Estimated by a model fitted to DFT

Crystal & Functional & Remark & Interface separation energy [J/m^2] \\
\hline
CuInSe2(110) on top of LiAlGe(110) & estimated r2SCAN+rVV10 & - & 1.49 \\
CaCN2(11-20) on top of MgCN2(01-12) & estimated r2SCAN+rVV10 & - & 0.64 \\
V2GaC(10-10) on top of InN(11-20) & estimated r2SCAN+rVV10 & this method failed a lab check: work of separation & 1.66 \\
P63/mmc AuSn(0001) on Fm-3m Na2Se(111) & estimated r2SCAN+rVV10 & this method failed a lab check: work of separation & 0.86 \\